Calculated results with some random noise added

Crystal; System; Theory; Remark; Reaction energy gain for Al_Si(-1) + v_Si(0) → Al_Si–v_Si(-1) [eV]
3C-SiC; V_Si vacancy beside an Al_Si substitution; approximate HSE06; "Al_Si–v_Si(-1) can rearrange into a lower defect; Al_Si–v_Si can rearrange into a lower defect; v_Si can rearrange into a lower defect"; 0.06